Machine-learning estimates, not calculations

According to ML-r2SCAN, B migration by the interstitial mechanism in Si3N4 in P63/m (β-phase, charge +3) has a migration enthalpy of 0.59 eV.
At the estimated HSE06 level, He atom at an interstitial site with charge 0 in ZrO2 in P42/nmc (tetragonal) shows a hopping barrier for long-range diffusion of 1.22 eV.